Estimated by a model fitted to DFT

At the estimated r²SCAN+rVV10 level, NbB2(10-11) (P6/mmm)/BaBiO3(010) (C2/m) (remark: this method failed a lab check: work of separation) shows a work of separation of 2.57 J/m².
At the estimated r²SCAN+rVV10 level, Pt2Si(112) (I4/mmm)/SrBi2Ta2O9(100) (Cmc2_1) (remark: this method failed a lab check: work of separation) shows a work of separation of 1.37 J/m².
According to estimated r²SCAN+rVV10, Co2FeAl(100) (Fm-3m)/Co2MnGa(111) (Fm-3m) has a work of separation of 5.01 J/m².
At the estimated r²SCAN+rVV10 level, AgTcO4(112) (I4_1/a)/MgO(100) (Fm-3m) shows a work of separation of 0.57 J/m².
At the estimated r²SCAN+rVV10 level, NbB2(10-11) (P6/mmm)/WSi2(101) (I4/mmm) shows a work of separation of 3.74 J/m².
According to estimated r²SCAN+rVV10, LaCuO3(11-20) (R-3c)/CaTiO3(010) (Pnma) (remark: this method failed a lab check: work of separation) has a work of separation of 1.27 J/m².
At the estimated r²SCAN+rVV10 level, LiTl(110) (Pm-3m)/HfN(100) (Fm-3m) shows a work of separation of 1.33 J/m².
According to estimated r²SCAN+rVV10, PdHg(110) (P4/mmm)/NdMg2(110) (Fd-3m) has a work of separation of 2.3 J/m².
According to estimated r²SCAN+rVV10, GeO2(101) (P4_2/mnm)/InOF(100) (Fddd) has a work of separation of 1.64 J/m².
At the estimated r²SCAN+rVV10 level, Ge(100) (Fd-3m)/RbCl(100) (Fm-3m) shows a work of separation of 0.26 J/m².
According to estimated r²SCAN+rVV10, Pm-3m LiTl(100) on Pm-3n Mo3Si(111) has a work of separation of 2.34 J/m².
At the estimated r²SCAN+rVV10 level, F-43m GaAs(110) on F-43m YNiSb(110) shows a work of separation of 1.37 J/m².
At the estimated r²SCAN+rVV10 level, RuAs2(010) (Pnnm)/CdS(110) (F-43m) shows a work of separation of 0.58 J/m².
At the estimated r²SCAN+rVV10 level, InSb(111)A (F-43m)/SnTe(111) (Fm-3m) shows a work of separation of 0.63 J/m².
According to estimated r²SCAN+rVV10, Ti5Se4(110) (I4/m)/CdS(110) (F-43m) (remark: this method failed a lab check: work of separation) has a work of separation of 0.56 J/m².
At the estimated r²SCAN+rVV10 level, the Zn(0001)–B-terminated ScB2(11−21) (aluminium diboride type) interface (remark: this method has passed no lab check, and failed one on pairs that react) shows a work of separation of 2.52 J/m².